Estimates for ideal, clean interfaces

We ran ML-predicted r2SCAN+rVV10 on hexagonal Zn(0001) on top of hexagonal Ru(0001) and found that its work of separation is 3.98 J/m².
When hexagonal NbSi₂(101̄1) on top of tetragonal SrWO₄(112) is calculated with ML-predicted r2SCAN+rVV10 (remark: this method failed a lab check: work of separation), the work of separation is 0.99 J/m².
When β-W(110) on top of AlB2-type YSi₂(112̄0) is calculated with ML-predicted r2SCAN+rVV10, the work of separation is 3.73 J/m².
We ran ML-predicted r2SCAN+rVV10 on tetragonal ZrSiSe(001) on top of cubic CsBr(110) (remark: this method failed a lab check: work of separation) and found that its work of separation is 0.27 J/m².
We ran ML-predicted r2SCAN+rVV10 on P6/mmm MgB2(10-11) on Pna21 BeSiN2(100) (remark: this method failed a lab check: work of separation) and found that its work of separation is 2.48 J/m².
When monoclinic NbAs₂(201̄) on top of L21 Co₂FeAl(111) is calculated with ML-predicted r2SCAN+rVV10, the work of separation is 3.09 J/m².
When Pm-3m YPd3(100) on Fm-3m NaF(100) is calculated with ML-predicted r2SCAN+rVV10 (remark: this method failed a lab check: work of separation), the work of separation is 0.62 J/m².
We ran ML-predicted r2SCAN+rVV10 on monoclinic TaAs₂(201̄) on top of hexagonal Ru(0001) and found that its work of separation is 3.51 J/m².